# Estimates from a network trained on simulations (not simulated directly)

crystal & symmetry & case & theory & remark & result \\
\hline
CuAu3Zn4 & R-3m & - & ML-r²SCAN & - & negative ratio of transverse to axial strain 0.42 \\
Ge6 Mn1 O16 Si2 & I-4m2 & - & ML-r2SCAN+U shifted to the HSE06 gap & - & refractive-index anisotropy at 589 nm 0.011 \\
ordered Sr0.5Ca1.5Sn & Pmc21 & boron replacing tin & ML-HSE06 & further charges may be stable & (+1/0) donor level below the conduction band 0.6 eV \\
Cu1 Nb2 Pd9 & P4/mmm & - & ML-r²SCAN & - & visible light transmission (VLT) through a 10 nm film 11 % \\
Ba1 La2 O4 & Cmcm & lanthanum on the barium site, in the growth limit that most favours this defect & ML-r2SCAN with HSE06 band edges & further charges may be stable & defect formation energy at the valence band maximum (q = +1) -3.8 eV \\
LaY2Cu4Al2 & C2/m & - & ML-r²SCAN & - & cell volume per atom 20 Å3/atom \\
F7 Ga1 Mn1 Sr1 & P-4m2 & - & ML-r2SCAN+U & - & 33 component of the elastic stiffness tensor in Voigt notation 113 GPa \\
Sc2Ca2Cu2SiZn & P-4m2 & neutral Cu vacancy, Cu-rich & ML-r²SCAN & - & net magnetic moment change Δμ 0.0 Bohr magnetons \\